Properties predicted by machine learning for known or invented materials (not first-principles results).

Compound & Symmetry & Theory & m_e* [mₑ] \\
\hline
KCdLaTe3 & #63 & ML-r2SCAN+rVV10 & 0.60 \\
HgMnF6 & #4 & ML-r2SCAN+U & 2.18 \\
PSiS3 & #148 & ML-r2SCAN, without spin-orbit coupling, over all directions & 0.84 \\
cesium hexachlorotungstate(IV) (Cs2WCl6) & #225 & ML-r2SCAN+U+rVV10 & 6.1 \\
Be2Al6O11 & #2 & ML-r2SCAN+U & 0.43 \\
KNaGe2Bi2O8 & #2 & ML-r2SCAN+rVV10 & 1.03 \\
C2H8N8O6Sr & #15 & ML-r2SCAN+rVV10 & 14.3 \\
CaTiSO6 & #163 & ML-r²SCAN & 2.21 \\
TlMgCoCl4 & #46 & ML-r2SCAN+U+rVV10 & 22.6 \\
Na4RhTiO6 & #5 & ML-r²SCAN & 12.0 \\
Rb2MgZnP2 & P-1 & ML-r2SCAN+rVV10 & 0.262 \\
RbSb(AsO4)2 & #147 & ML-r²SCAN & 0.64 \\